The following values are all machine-learning estimates of the named functional's results, rather than calculations or measurements. Some random noise has been added.

When the interface between Ti(0001) and niobium monoxide-structured NbO(110) containing 14.0 atoms of F per square nanometre (remark: this method has passed no lab check, and failed one on pairs that react) is treated with surrogate r2SCAN+rVV10, the relaxed adhesion energy (work per area to split the interface, minimized over which surface keeps the impurity) is 1.0 J/m^2.
Checked the surrogate r2SCAN+rVV10 relaxed work of adhesion for NiAl(110)/Si-ended 312 MAX-structured Ti₃SiC₂(0001) with an amount of S equivalent to 0.38 ML between film and substrate (remark: this method has passed no lab check, and failed one on pairs that react) and got 1.29 J/m^2.
For reference, the surrogate r2SCAN+rVV10 impurity-modified work of separation for the TiN(001)/fluorite-structured ThO₂(110) stack with an amount of C equivalent to 1/2 ML between the layers (remark: this method failed a lab check: a work of adhesion's change between two substrates) is 1.0 J/m^2.
The entry for NiAl(110) in contact with K-ended cubic perovskite-structured KMgF₃(001) across an interface containing O impurities at 5.3e14 cm⁻² (remark: not checked against measurements) records the surrogate DFT-r2SCAN relaxed film-substrate work of separation as about 0.3 J/m^2.
Within the surrogate r2SCAN+rVV10 approximation, the relaxed work of separation for the TiN(001)/Ti-ended 211 MAX-structured Ti₂AlC(0001) junction incorporating 13.5 atoms of Al per square nanometre (remark: this method has passed no lab check, and failed one on pairs that react) takes the value 1.4 J/m^2.
With the surrogate DFT-r2SCAN functional, the relaxed work of separation for an interface holding B at a dose of 2.4e14 cm^-2 between Rh(111) and rock salt-structured MgO(110) (remark: not checked against measurements) works out to 2.25 J/m^2.
What does surrogate r2SCAN+rVV10 give for the separation energy per unit area (after relaxation, impurity kept on the side that minimizes the energy) of a film of Ir(001) on anti-CdI2-structured Nb₂C(011̄1) with F at a coverage of 0.58 ML at the interface (remark: this method has passed no lab check, and failed one on pairs that react)? about 0.7 J/m^2.
